* crystalline CrMo on amorphous ZrO2 with 2 O/nm² between them: ML-DFT (r2SCAN) (remark: a learned potential made the glass) unrelaxed W$_{sep}$ 2.9 J/m²